Task: estimate the ML-r2SCAN+rVV10 result for the (20-1) surface of V2O3(SO4)2 (C2).
Answer: VBM depth below vacuum 8.94 eV